Estimates, from a fitted model

# ML-estimated shear modulus [GPa]; ML-estimated average volume per atom [Å³]; ML-estimated bulk modulus [GPa]; ML-estimated highest Γ-point phonon frequency [cm^-1]; ML-estimated formation enthalpy [eV/atom]
ZrMn2As2O9 | 42.5, 13.14, 93, 950, -2.20
Dy0.9Lu0.1 | 24.3, 31.2, 41.2, 130, -0.08
MoC | 238, 10.25, 351, 590, -0.19
AlTe0.02Sb0.98 | 30.4, 29.0, 57, 330, -0.26
CaTeNi2Sb2 | 36.8, 21.3, 76, 240, -0.61
Pd2O (Pn-3m) | 28.4, 12.93, 170, 520, -0.31
NdSCl | 32.4, 23.5, 67, 300, -2.54
Ba0.92Ni4Sb6Sn6 | 44.9, 23.2, 86, 200, -0.33
InAlTi3N | 87, 14.83, 150, 560, -0.93
Si3H | 35.9, 18.29, 48.8, 1500, 0.00
Al0.768Sn0.032Co6.32W0.88 | 100, 11.57, 208, 310, -0.10
Bi6Sc2SeO13 | 33.4, 15.26, 75, 750, -1.81
Ta5S3 | 74, 17.82, 155, 390, -0.79
Ga4HgAs4Se | 35.9, 23.6, 69, 280, -0.38
W2Ni10Pr | 81, 12.80, 193, 310, -0.14
Ti0.2Ta0.8C0.98 | 223, 10.83, 327, 680, -0.82
Re3Al36La | 56, 16.85, 98, 400, -0.19
BeAl2Se4 | 31.4, 22.0, 56, 480, -1.05
DyKGe | 19.6, 30.2, 34.2, 190, -0.58
Ti2InC0.59N0.41 | 97, 14.60, 155, 650, -0.91
Zn3ScF9 | 36.6, 11.99, 87, 580, -3.10
Ga6Cu5 | 48.7, 14.45, 106, 260, -0.11
CaRb2O2 | 18.2, 21.0, 41.5, 370, -2.01
CO3 | 5.8, 14.00, 7.4, 1900, -0.30